Estimates for ideal, clean interfaces

surrogate r²SCAN+rVV10 predicts that a film of CoGa(110) on CaBr2(110) (remark: this method failed a lab check: work of separation) has an interface separation energy of 0.34 J/m^2.
surrogate r²SCAN+rVV10 predicts that a film of Ag2F(10-10) on Mo(111) has an interface separation energy of 2.71 J/m^2.
surrogate r²SCAN+rVV10 predicts that the Ca(111)–diamond-structured C(110) interface (remark: this method failed its lab check) has a work of interfacial separation per unit area of 3.07 J/m^2.
surrogate r²SCAN+rVV10 predicts that a film of Ni2Si(100) on Sr3BiN(110) (remark: this method failed a lab check: work of separation) has an interface separation energy of 1.59 J/m^2.